About these data: all values are estimated by a machine-learned model of the named method and are neither calculated nor measured. Some random noise has been added.

For Pd(001) in contact with rock salt-structured CaO(001) across an interface containing O at 3.5 atoms per nm² (remark: this method failed a lab check: a work of adhesion's change between two substrates), the relaxed work of separation expected from surrogate r²SCAN+rVV10 is 0.90 J m⁻².
The surrogate HSE06 value of the binding energy of the complex (positive means attraction) for neutral pair from neutral constituents for a Zn interstitial adjacent to substitutional Ni in diamond-cubic Ge (Fd3̄m, No. 227) is about 1.9 eV.
Evaluating the pair binding energy for neutral defects (> 0 is attractive) for Cd on Ge's site next to In on Si's site in zinc-blende SiGe (F-43m, an ordered alloy) with surrogate HSE06 gives 0.7 eV.
Using surrogate r²SCAN, we find that the segregation energy per atom (most stable interface position minus a position inside the semiconductor) for the B_Si substitutional defect at the junction of Rh and Si(001) (remark: an idealized interface) is -0.8 eV.
Q: What is the surrogate HSE06 binding energy (energy released when two neutral defects form a neutral pair) for an added B atom on top of the layer as a nearest neighbour of a single Pt adatom in single-layer MoS2? A: 2.1 eV.
For reference, the surrogate HSE06 binding energy (positive if they attract) (between neutral defects) for the cobalt–ruthenium complex (Co(Ge)–Ru(i)) in tetragonal germanium(IV) oxide is 3.5 eV.
The binding energy (positive if bound) for neutral pair from neutral constituents for In$_\text{Si}$–Li$_\text{i}$ in zinc-blende Si$_{0.5}$Ge$_{0.5}$ (an ordered alloy), according to surrogate HSE06, is 1.4 eV.
